Estimated by a model fitted to DFT

ML-estimated r2SCAN+rVV10 run on V₃S(100) on top of ThRh₃(100) finished: work of separation per unit area = 4.58 J m-2
ML-estimated r2SCAN+rVV10 run on hexagonal MoTe₂(0001) on top of BAs(110) finished: work of separation per unit area = 0.3 J m-2
ML-estimated r2SCAN+rVV10 run on PtSi(101) on top of Sn₂S₃(101) (remark: this method failed a lab check: work of separation) finished: work of separation per unit area = 0.99 J m-2
ML-estimated r2SCAN+rVV10 run on SrN₆(011) on top of SrZn₂As₂(101̄1) finished: work of separation per unit area = 0.34 J m-2